* KZnAs (space group P4/nmm, tetragonal), As vacancy (V_As): ML-DD-RSH-CAM (remark: further charges may be stable) trap level Et − Ev (-1/0) 1.35 eV
* AgYAlSiTe4 (space group I-4, tetragonal), Te vacancy (V_Te): ML-DD-RSH-CAM (remark: further charges may be stable) trap level Et − Ev (-1/0) 0.99 eV
* Mg2BiPO6 (space group Cmc21), Si on P's site: ML-r²SCAN with HSE06 band edges (remark: further charges may be stable) trap level Et − Ev (-1/0) 1.02 eV
* SiO2 (space group Cc, monoclinic), substitutional Y impurity at the Si site (Y_Si): ML-r²SCAN with HSE06 band edges (remark: further charges may be stable) trap level Et − Ev (-1/0) 2.67 eV
* AlVO4 (space group P-1, triclinic), substitutional Ge impurity at the vanadium site (Ge_V): ML-r²SCAN with HSE06 band edges (remark: further charges may be stable) trap level Et − Ev (-1/0) 1.76 eV
* MgTe (space group P3m1, trigonal), substitutional Li impurity at the Mg site (Li_Mg): ML-r²SCAN with HSE06 band edges (remark: further charges may be stable) trap level Et − Ev (-1/0) 0.71 eV
* Sr3Ga2P4 (space group C2/c), Si on Ga's site: ML-DD-RSH-CAM (remark: further charges may be stable) trap level Et − Ev (-1/0) 1.77 eV
* ordered In0.5Ga0.5As (space group I-42d, tetragonal), substitutional Sc impurity at the In site (Sc_In): ML-r²SCAN+rVV10 with HSE06 band edges (remark: further charges may be stable) trap level Et − Ev (-1/0) 1.35 eV
* BiSb3O9 (space group P2_1/m, monoclinic), substitutional W impurity at the Sb site (W_Sb): ML-DFT-HSE06 (remark: further charges may be stable) trap level Et − Ev (-1/0) 3.58 eV
* Zn2Ge2Sb3P (space group C2, monoclinic), substitutional Li impurity at the Zn site (Li_Zn): ML-DFT-HSE06 (remark: further charges may be stable) trap level Et − Ev (-1/0) 0.01 eV
* AgC3ON3 (space group Pbca), N on Ag's site: ML-DFT-HSE06 (remark: further charges may be stable) trap level Et − Ev (-1/0) 2.11 eV
* RaNbF7 (space group Pc), interstitial F: ML-DFT-HSE06 (remark: further charges may be stable) trap level Et − Ev (-1/0) 2.28 eV
* rhombohedral TbOF, substitutional N impurity at the O site (N_O): ML-DD-RSH-CAM (remark: further charges may be stable; 4f levels left out) trap level Et − Ev (-1/0) 3.70 eV
* YBiSe3 (space group P2_1/m, monoclinic), antisite Se on the Bi sublattice (Se_Bi): ML-DFT-HSE06 (remark: further charges may be stable) trap level Et − Ev (-1/0) 0.92 eV
* wadeite (K2ZrSi3O9), substitutional Al impurity at the Zr site (Al_Zr): ML-DFT-HSE06 (remark: further charges may be stable) trap level Et − Ev (-1/0) 1.22 eV
* GdBiV6O18 (space group P1, triclinic), substitutional Ge impurity at the vanadium site (Ge_V): ML-DD-RSH-CAM (remark: further charges may be stable) trap level Et − Ev (-1/0) 2.13 eV